| Crystal | Theory | Energy per unit area to separate the interface into unrelaxed slabs [J m-2] |
|---|---|---|
| AuAl₂(111)/1L-SnSe₂ contact | ML-r2SCAN+rVV10 | 2.4 |